Approximate values from a learned model for possibly hypothetical materials (not calculations):

## orthorhombic GaGeHg(121) (#62)
ML-r2SCAN meta-GGA results
work function: 4.31 eV